Output of a DFT surrogate for real and hypothetical materials (not calculations):

Formula	Space group	Case	Theory	Remark	Result
Ba₁₅Zn₃₅Au₁₂O₈	No. 186	-	ML-r2SCAN	-	intraband plasma frequency 1.8 eV
NaHf₂N₃	No. 164	for T = 300 K	ML-r2SCAN	-	lattice thermal conductivity κ_pure of isotopically pure material 13 W m⁻¹ K⁻¹
aluminum tetraoxycarbide (Al₄CO₄)	No. 36	(130) facet	an ML model of the study of adsorption in HSE06 (starting from r2SCAN's structures)	-	energy of adsorption of H₂O from the Heyd–Scuseria–Ernzerhof (HSE06) functional -1.3 eV
amorphous Si74Zr26 oxide	-	-	ML-r2SCAN+rVV10	a learned potential made the glass	formation energy E_f -3.1 eV/atom
Ir(001) on BaSO4(001) (baryte structure)	-	-	ML-r2SCAN+rVV10 with HSE06 band edges	-	Schottky barrier height for electrons 4.6 eV
Sc₁₂N₁₃	No. 2	-	ML-r2SCAN	-	formation enthalpy -2.0 eV/atom
Ni₄₇RhGe₁₆	No. 139	-	ML-r2SCAN	-	incompressibility 217 GPa
potassium metaphosphate (KPO₃)	No. 2	-	ML-r2SCAN	-	effective mass of holes 13 m₀
aluminum germanium silicon oxynitride glass (Ge/(Al+Ge+Si) = 0.46, Si/(Al+Ge+Si) = 0.03, N/(N+O) = 0.49)	-	-	ML-r2SCAN	a learned potential made the glass	DC dielectric constant 10
silicon aluminum scandium oxynitride glass (Al/(Si+Al+Sc) = 0.12, Sc/(Si+Al+Sc) = 0.07, N/(N+O) = 0.06)	-	-	ML-r2SCAN	a learned potential made the glass	energy of formation -2.8 eV/atom
Ti₀.₇₁Si₀.₂₂Mg₀.₀₇O₁.₉₃ glass	-	-	ML-HSE06	a learned potential made the glass	estimated Eg (with band tails) 4.0 eV
Na₅In₇O₆	No. 71	-	ML-HSE06	-	formation enthalpy -1.1 eV/atom
C₁₀H₁₀CuN₆O₆	No. 1	-	ML-r2SCAN	-	high-frequency dielectric constant ε∞ (r2SCAN) 3.0
MgBeO₂	No. 122	interchange of one Be atom and one Mg atom, charge: 0	ML-r2SCAN+rVV10	-	antisite pair formation energy (nearby sites) 0.7 eV
film of cubic RuSi (100) on hexagonal ZnO (0001)B, fit 2	-	-	ML-r2SCAN+rVV10 with HSE06 band edges	-	valence band lineup (film measured from the substrate) 2.2 eV
AsU₄Te₃	No. 194	-	ML-r2SCAN+rVV10	-	modulus of elasticity in shear 35 GPa